Crystal & Symmetry & Theory & Remark & Estimated band-gap energy [eV] \\
\hline
cubic PbMgCr4Se8 & F-43m & ML-HSE06 & - & 0.21 \\
trigonal RbTlPuBr6 & P-31c & ML-HSE06 & - & 1.60 \\
orthorhombic KPO2F2 (potassium difluorophosphate) & Pnma & ML-HSE06 & - & 7.37 \\
trigonal SrCa3S2O2 & P3m1 & ML-HSE06 & - & 3.85 \\
GaLa3N4 & P-4m2 & ML-HSE06 & - & 1.02 \\
trigonal Ra5HgTa24O66 & P321 & ML-HSE06 & - & 4.34 \\
hexagonal Cs3V2I9 & P63/mmc & ML-HSE06 & - & 1.48 \\
monoclinic Rb3Ce2YS6 & C2/m & ML-HSE06 & - & 3.01 \\
orthorhombic GeTm11O24 & Immm & ML-HSE06 & 4f levels left out & 0.14 \\
Cu2HfS3 & P31c & ML-HSE06+D3 & - & 1.56 \\
cubic Ni2CoO4 & Fd-3m & ML-HSE06 & - & 0.04 \\
Ti2WCo & P4/mmm & ML-HSE06 & - & 0.00 \\
monoclinic SrZrGe & P21/c & ML-HSE06 & - & 0.00 \\
CsAg2VSe3S & P1 & ML-DD-r2SCANH with spin-orbit coupling & - & 1.82 \\
MgBeGe & F-43m & ML-HSE06 & - & 0.32 \\
tetragonal Th2O3Se & P4/nmm & ML-HSE06 & - & 2.83 \\
Pb4Sn3TiO12 & Pc & ML-HSE06 & - & 3.41 \\
La8P3Se4S & R-3m & ML-HSE06 & - & 0.00 \\
NaGe3N4 & Pbca & ML-HSE06 & - & 3.72 \\
triclinic C10H12INO6S & P1 & ML-HSE06 & - & 4.45 \\
tetragonal MgRuTeO6 & P42nm & ML-HSE06 & - & 2.27 \\
monoclinic Ag4CdGe2S7 & Cc & an ML model of an optimally tuned hybrid with spin-orbit coupling & - & 2.20 \\
Mg3ZnOF6 & Cmmm & ML-HSE06 & - & 5.83 \\
orthorhombic Nb2PtAu & Cmmm & ML-HSE06 & - & 0.00 \\